ML-r2SCAN predicts that AlZnNaS3 [Cc] (calculated at 300 K) has a lattice contribution to the thermal diffusivity of 1.87 mm²/s.